Estimated by a model fitted to DFT

Q: What does estimated r²SCAN+rVV10 give for a film of body-centered cubic V (100) on monoclinic HfSe3 (10-1) (remark: this method failed a lab check: work of separation)?
A: The interface separation energy is 3.55 J/m².

Task: estimate the estimated r²SCAN+rVV10 result for a film of cubic LaB6 (111) on cubic ZnFe2O4 (111) (remark: this method failed a lab check: work of separation).
Answer: interface separation energy 1.63 J/m²

Task: estimate the estimated r²SCAN+rVV10 result for a film of cubic Mo3Ga (100) on tetragonal Nb3B2 (100).
Answer: interface separation energy 5.01 J/m²

Task: estimate the estimated r²SCAN+rVV10 result for a film of orthorhombic InGaN2 (110) [wurtzite (10-10)] on tetragonal SrMoO4 (112).
Answer: interface separation energy 0.78 J/m²

Q: What does estimated r²SCAN+rVV10 give for a film of tetragonal CoPt (101) on hexagonal CdSe (10-10) (remark: this method failed a lab check: work of separation)?
A: The interface separation energy is 1.24 J/m².

Task: estimate the estimated r²SCAN+rVV10 result for a film of face-centered cubic Pd (110) on hexagonal BaAg5 (0001).
Answer: interface separation energy 2.92 J/m²

Q: What does estimated r²SCAN+rVV10 give for a film of cubic LiBr (100) on monoclinic AlNbO4 (20-1)?
A: The interface separation energy is 0.48 J/m².

Q: What does estimated r²SCAN+rVV10 give for a film of cubic ScAl3 (100) on tetragonal Zr3Te (100)?
A: The interface separation energy is 2.69 J/m².

Task: estimate the estimated r²SCAN+rVV10 result for Pm-3m FeNi3(100) on P63/mmc Mg(0001).
Answer: interface separation energy 3 J/m²

Q: What does estimated r²SCAN+rVV10 give for Cu(111) on NaF(110) (rock salt structure) (remark: this method failed a lab check: a work of adhesion's change between two substrates)?
A: The work of interfacial separation per unit area is 0.54 J/m².

Q: What does estimated r²SCAN+rVV10 give for a film of monoclinic Ni3Sn4 (100) on hexagonal MoP (10-11)?
A: The interface separation energy is 3.03 J/m².

Task: estimate the estimated r²SCAN+rVV10 result for a film of cubic ScPt (111) on tetragonal WSi2 (110).
Answer: interface separation energy 3.69 J/m²

Task: estimate the estimated r²SCAN+rVV10 result for a film of cubic TiPtSn (110) on tetragonal InGaSb2 (100) [zincblende (110)].
Answer: interface separation energy 2.23 J/m²

Task: estimate the estimated r²SCAN+rVV10 result for a film of FeB-type ZrGe (001) on hexagonal MgTe (10-10) (remark: this method failed a lab check: work of separation).
Answer: interface separation energy 0.81 J/m²

Task: estimate the estimated r²SCAN+rVV10 result for a film of face-centered cubic Rh (110) on hexagonal ZrNi3 (10-10).
Answer: interface separation energy 4.75 J/m²

Task: estimate the estimated r²SCAN+rVV10 result for P-62m Yb3Si5(10-11) on Pnma TcP3(100) (remark: this method failed a lab check: work of separation).
Answer: interface separation energy 1.88 J/m²

Task: estimate the estimated r²SCAN+rVV10 result for a film of bct In (001) on pyrochlore La2Sn2O7 (100) (remark: this method failed a lab check: work of separation).
Answer: interface separation energy 1.98 J/m²

Q: What does estimated r²SCAN+rVV10 give for a film of wurtzite-stannite Cu2MgSiS4 (010) on tetragonal CsAgO (110)?
A: The interface separation energy is 0.38 J/m².

Task: estimate the estimated r²SCAN+rVV10 result for a film of hexagonal YGa2 (0001) on cubic CoAl (100).
Answer: interface separation energy 4.72 J/m²

Task: estimate the estimated r²SCAN+rVV10 result for a film of tetragonal Co2B (110) on TiSi2 (001) (Fddd).
Answer: interface separation energy 4.68 J/m²

Task: estimate the estimated r²SCAN+rVV10 result for a film of L21 Co2MnSn (111) on rhombohedral NiS (11-20).
Answer: interface separation energy 2.93 J/m²

Q: What does estimated r²SCAN+rVV10 give for Mg (0001) bonded to V2O5 (001) (remark: this method failed a lab check: a work of adhesion's change between two substrates)?
A: The work of interfacial separation per unit area is 2.73 J/m².

Q: What does estimated r²SCAN+rVV10 give for a film of cubic Pd3Sn (110) on tetragonal Ga2AsP (100) [zincblende (110)] (remark: this method failed a lab check: work of separation)?
A: The interface separation energy is 2.23 J/m².

Task: estimate the estimated r²SCAN+rVV10 result for a film of tetragonal BiOI (001) on tetragonal Ba3TiS5 (001).
Answer: interface separation energy 0.35 J/m²

Q: What does estimated r²SCAN+rVV10 give for a film of pyrochlore-type La2Zr2O7 (110) on half-Heusler HoNiSb (110)?
A: The interface separation energy is 0.92 J/m².

Task: estimate the estimated r²SCAN+rVV10 result for a film of cubic ScPd3 (100) on cubic AlP (110) (remark: this method failed a lab check: work of separation).
Answer: interface separation energy 2.19 J/m²

Task: estimate the estimated r²SCAN+rVV10 result for R-3m KLaO2(0001) on R-3 BiI3(0001).
Answer: interface separation energy 0.25 J/m²

Task: estimate the estimated r²SCAN+rVV10 result for a film of cubic CdS (110) on rhombohedral MgTiO3 (10-14).
Answer: interface separation energy 0.49 J/m²

Q: What does estimated r²SCAN+rVV10 give for a film of tetragonal FePt (001) on orthorhombic Cu3Ge (001)?
A: The interface separation energy is 3.52 J/m².

Q: What does estimated r²SCAN+rVV10 give for a film of cubic BaMoO3 (100) on cubic Mg3NF3 (100) (remark: this method failed a lab check: work of separation)?
A: The interface separation energy is 3.19 J/m².

Q: What does estimated r²SCAN+rVV10 give for P42/mnm TaO2(110) on P4/mmm FeNi(001)?
A: The interface separation energy is 2.27 J/m².

Task: estimate the estimated r²SCAN+rVV10 result for a film of cubic Laves phase ScNi2 (111) on hexagonal Nb2AlC (0001).
Answer: interface separation energy 4.98 J/m²